These calculated values have been blurred a little, so none is exact.

With approximate r2SCAN+rVV10 with HSE06 band edges, the valence band step from Mo0.75W0.25Te2 to PtTe2 for a Mo0.75W0.25Te2/PtTe2 van der Waals heterostructure (remark: this method failed a lab check: barrier for holes) is about 0.50 eV.
Applied to a WSe2/SbI3 van der Waals heterostructure (remark: this method failed a lab check: barrier for holes), approximate r2SCAN+rVV10 with HSE06 band edges gives the valence band step from WSe2 to SbI3 as -1.1 eV.
For the valence band step from SrFI to PtS2 of a SrFI/PtS2 van der Waals heterostructure (remark: this method failed a lab check: barrier for holes), approximate r2SCAN+rVV10 with HSE06 band edges yields 0.33 eV.
For reference, the approximate r2SCAN+rVV10 with HSE06 band edges valence band step from WSSe to Mo0.5W0.5S2 for WSSe on Mo0.5W0.5S2 (remark: this method failed a lab check: barrier for holes) is about -1.08 eV.
Entry for a GaSe/HfS2 van der Waals heterostructure (remark: this method failed a lab check: barrier for holes): approximate r2SCAN+rVV10 with HSE06 band edges valence band step from GaSe to HfS2 = -0.4 eV.
What does approximate r2SCAN+rVV10 with HSE06 band edges give for the valence band step from HfNBr to In2Se3-tet of a HfNBr/In2Se3-tet van der Waals heterostructure (remark: this method failed a lab check: barrier for holes)? about 1.7 eV.
The valence band step from MoSi2N4 to In2Se3-oct obtained with approximate r2SCAN+rVV10 with HSE06 band edges for a MoSi2N4/In2Se3-oct van der Waals heterostructure (remark: this method failed a lab check: barrier for holes) is -1.0 eV.
For a HfSeS/PdS2 van der Waals heterostructure (remark: this method failed a lab check: barrier for holes), the approximate r2SCAN+rVV10 with HSE06 band edges valence band step from HfSeS to PdS2 is about -0.43 eV.
Evaluating the valence band step from BiBrTe to BiTeBr for a BiBrTe/BiTeBr van der Waals heterostructure (remark: this method failed a lab check: barrier for holes) with approximate r2SCAN+rVV10 with HSE06 band edges gives about -0.80 eV.
